At the ML-r²SCAN+rVV10 with HSE06 band edges level, F-43m TmNiSb(100) on P213 FeSi(100), fit 3 (remark: 4f levels left out) shows a valence band offset of TmNiSb with respect to FeSi of 0.68 eV.
At the ML-r²SCAN+rVV10 with HSE06 band edges level, Imma MgB7(001) on C2/c MgGeO3(110) shows a valence band offset of MgB7 with respect to MgGeO3 of 3.01 eV.
According to ML-r²SCAN+rVV10 with HSE06 band edges, Ba3V2O8 (01-15) grown on AgAlO2 (10-10), coincidence cell 2 has a valence band offset of Ba3V2O8 with respect to AgAlO2 of -1.62 eV.
At the ML-r²SCAN+rVV10 with HSE06 band edges level, Al2TiO5 (010) grown on cubic ZnS (110) shows a valence band offset of Al2TiO5 with respect to ZnS of -2.27 eV.